These calculated values have been blurred a little, so none is exact.

We report the approximate r2SCAN+rVV10 with HSE06 band edges E$_c$(La$_2$O$_2$Se) - E$_c$(ZnSiO$_3$) for the La$_2$O$_2$Se(0001) [P$\bar{3}$m1]/ZnSiO$_3$(100) [C2/c] interface as about 0.7 eV.
Approximate HSE06 | Al_Ge or Al_Si at the Si$_{0.5}$Ge$_{0.5}$/Ge(001) heterointerface (1.55 x 10^14 cm^-2) (remark: the alloy is an ordered stand-in) | relative energy (Si site in bulk-like Si$_{0.5}$Ge$_{0.5}$ vs. main interface site) | about 0.3 eV
Question: For Se in place of Ge at the interface of GaAs on Ge(110) (1.46×10¹⁴ per cm²), what is the band offset shift (GaAs − Ge) in approximate HSE06? Answer: 0.43 eV.
Within approximate r2SCAN, the upper bound for the barrier height of long-range 3-D migration for germanium hopping between interstitial positions in tetragonal SnO (net charge 0) comes to 1.40 eV.
Within approximate HSE06, the E$_b$ for neutral pair from neutral constituents (positive = bound) for Sn on In's site next to a vacancy of P in zinc-blende InP (F-43m) comes to 0.9 eV.
Note that the approximate HSE06 + spin-orbit coupling E$_c$(InAs$_{0.5}$P$_{0.5}$) - E$_c$(In$_{0.6875}$Ga$_{0.3125}$P) for the In$_{0.6875}$Ga$_{0.3125}$P/InAs$_{0.5}$P$_{0.5}$ interface (substrate: InP(001)) is -0.31 eV.
The entry for the Ge/Si(111) heterojunction with P on an interfacial Ge or Si site (1.95 x 10^14 cm^-2) records the approximate r2SCAN E(impurity in Ge) − E(impurity in Si) as about 0.4 eV.
Approximate r2SCAN grain boundary segregation free energy for Ge dissolved in W at 400 K: about -1.7 eV.
For a system consisting of the Cd$_{0.375}$Mg$_{0.625}$Te/Zn$_{0.3125}$Mg$_{0.6875}$Te interface (substrate: CdTe(001)), the approximate HSE06 + spin-orbit coupling E$_v$(Cd$_{0.375}$Mg$_{0.625}$Te) - E$_v$(Zn$_{0.3125}$Mg$_{0.6875}$Te) is about -0.1 eV.
For S for Si in plane 2 (site 4, with 2 Ti and 4 Si as neighbours) at a contact of amorphous Ti0.50Si0.50 on Si, sample 6, the ΔΦ$_{Bn}$ expected from approximate r2SCAN (VASP, relaxed) is about -0.34 eV.
Turning to P in a void of the film (site 1, with 1 Ti, 2 Ge and 4 Si as neighbours) at a contact of amorphous Ti0.50(Si,Ge)0.50 on Si0.5Ge0.5, sample 14, the approximate r2SCAN (VASP, relaxed, cells: 2) ΔΦ$_{Bn}$ amounts to about -0.07 eV.
As for the CaCd$_2$As$_2$(0001) [P$\bar{3}$m1]/PrNbO$_4$(010) [C2/c] interface (remark: 4f levels left out), the E$_v$(CaCd$_2$As$_2$) - E$_v$(PrNbO$_4$) with approximate r2SCAN+rVV10 with HSE06 band edges comes out at 4.20 eV.
We consider the silicon–hydrogen complex (Si$_\text{B}$–H$_\text{i}$) in BN (F$\bar{4}$3m, #216), for which the approximate HSE06 metastable charge-state transition level (+2/+1) under the CBM is about 2.8 eV.
We consider the In$_{0.0625}$Ga$_{0.9375}$P$_{0.3125}$Sb$_{0.6875}$/Hg$_{0.1875}$Zn$_{0.8125}$Se$_{0.625}$Te$_{0.375}$ interface (substrate: InP(110)), for which the approximate HSE06 + spin-orbit coupling E$_v$(In$_{0.0625}$Ga$_{0.9375}$P$_{0.3125}$Sb$_{0.6875}$) - E$_v$(Hg$_{0.1875}$Zn$_{0.8125}$Se$_{0.625}$Te$_{0.375}$) is 1.08 eV.
